Surrogate-model predictions for known or invented materials (not simulated directly).

| crystal | symmetry | theory | remark | result |
|---|---|---|---|---|
| Al(111)/1L ZrS3 junction | - | ML-r2SCAN+rVV10 | - | work of adhesion W_adh for rigid separation 0.42 J m-2 |
| Fe2B2O5 (iron pyroborate) | P1 | ML-PBEsol+U | without LO-TO splitting | highest Γ-point phonon frequency 1358 cm-1 |
| amorphous Si0.6Mg0.4OxNy (N/(N+O) = 0.18) | - | ML-DFT-r2SCAN | a learned potential made the glass | predicted bandgap with tail states 3.54 eV |
| amorphous As21Si79 | - | ML-r2SCAN+rVV10 | a learned potential made the glass | tensile modulus 83 GPa |
| MnNb4S8(10-11) slab | P63/mmc | ML-RPBE | - | DFT-RPBE adsorption energy E_ads of H -0.19 eV |
| Nb2Se contact on SiGe(100) | - | ML-DFT-r2SCAN | - | interfacial energy 0.59 J m-2 |
| film of L21 Co2MnSn(111) on hexagonal TlInS2(0001) | - | ML-r2SCAN+rVV10 | this method failed a lab check | work of separation per unit area 1.42 J m-2 |
| β-Ga1.25Al0.75O3/β-In0.5Al1.5O3 heterojunction, pseudomorphic on β-Al1.25In0.5Ga0.25O3(−201) | - | an ML model of a dielectric-dependent hybrid+SOC | this method failed a lab check | conduction band lineup (β-Al1.5In0.5O3 measured from β-Al0.75Ga1.25O3) 0.47 eV |